Surrogate-model predictions

Crystal; Theory; Remark; Ideal work of separation [J/m²]
cubic Ar(110) with an α-V2C(110) overlayer; ML-r2SCAN+rVV10; this method failed a lab check: work of separation; 0.22
B27-TiB(101) with an orthorhombic BiTi8O7(010) overlayer; ML-r2SCAN+rVV10; -; 3.33
rhombohedral SrSn2As2(0001) with a cubic YbHg(100) overlayer; ML-r2SCAN+rVV10; -; 1.33
hexagonal WS2(0001) with a C40 NbGe2(0001) overlayer; ML-r2SCAN+rVV10; this method failed a lab check: work of separation; 0.67
orthorhombic YF3(010) with a hexagonal Y5Ge3(10-10) overlayer; ML-r2SCAN+rVV10; this method failed a lab check: work of separation; 1.16
I4/mmm Ba2HfS4(001) on P42/mnm SnO2(100); ML-r2SCAN+rVV10; -; 0.83
hexagonal BN(0001) with a hcp Tl(10-11) overlayer; ML-r2SCAN+rVV10; this method failed a lab check: work of separation; 0.39
I4/mcm Co2B(211) on Im-3m K(100); ML-r2SCAN+rVV10; -; 1.39
cubic BaZrO3(100) with a cubic SrZrO3(100) overlayer; ML-r2SCAN+rVV10; -; 2.77
cubic BaSnO3(100) with a cubic ZrC(100) overlayer; ML-r2SCAN+rVV10; this method failed a lab check: work of separation; 1.57
hexagonal WSe2(0001) with a monoclinic BiO2(100) overlayer; ML-r2SCAN+rVV10; -; 0.27
hexagonal VB2(10-12) with a B2 TiTc(110) overlayer; ML-r2SCAN+rVV10; -; 4.74
δ-Ni2Si(001) with a cubic HfW2(100) overlayer; ML-r2SCAN+rVV10; -; 5.14
Re(0001) on TaSi2(10−11) (C40 structure); ML-r2SCAN+rVV10; this method has passed no lab check, and failed one on pairs that react; 4.16
cubic CoSi2(110) with a tetragonal TiAl3(001) overlayer; ML-r2SCAN+rVV10; -; 3.79
orthorhombic YCuS2(100) with a cubic MgAu(110) overlayer; ML-r2SCAN+rVV10; this method failed a lab check: work of separation; 0.8
CrB-type NiB(010) with an orthorhombic PtGe2(101) overlayer; ML-r2SCAN+rVV10; -; 2.18
tetragonal AgInS2(110) with a hexagonal PtSb(10-10) overlayer; ML-r2SCAN+rVV10; this method failed a lab check: work of separation; 0.96
tetragonal Ni3P(110) with an orthorhombic V3B4(110) overlayer; ML-r2SCAN+rVV10; -; 4.31
rutile RuO2(110) with a fluorite-type NiSi2(111) overlayer; ML-r2SCAN+rVV10; -; 2.55
P4/mmm TiAlN2(001) [rock salt (100)] on C2/m As2Te3(001); ML-r2SCAN+rVV10; this method failed a lab check: work of separation; 1.47
R-3m YOF(01-12) on R-3m KLuS2(0001); ML-r2SCAN+rVV10; -; 0.32
bcc Ta(110) with a CsCl-type HoHg(110) overlayer; ML-r2SCAN+rVV10; -; 2.99
tetragonal Ni2B(101) with a hexagonal MoC(10-10) overlayer; ML-r2SCAN+rVV10; -; 4.54
trigonal Cs2PtC2(11-20) with a tetragonal TiAl(001) overlayer; ML-r2SCAN+rVV10; this method failed a lab check: work of separation; 1.48
Fm-3m Pb(110) on Pm-3m SrZrO3(110); ML-r2SCAN+rVV10; this method failed a lab check: work of separation; 0.51
cubic Rb2O(111) with an antiperovskite Ti3AlN(100) overlayer; ML-r2SCAN+rVV10; this method failed a lab check: work of separation; 0.43
CsCl-type YbIn(110) with a rhombohedral Ni3S2(10-11) overlayer; ML-r2SCAN+rVV10; -; 1.85
kesterite Cu2ZnGeTe4(001) with a tetragonal PdHg(111) overlayer; ML-r2SCAN+rVV10; this method failed a lab check: work of separation; 1.62
Pm-3m LaMg(100) on Im-3m W(111); ML-r2SCAN+rVV10; -; 3.23
chalcopyrite-type CuPN2(110) with a tetragonal TiAl3(101) overlayer; ML-r2SCAN+rVV10; this method failed a lab check: work of separation; 2.84
cubic MgSe2(110) with a half-Heusler YNiSb(110) overlayer; ML-r2SCAN+rVV10; -; 2.16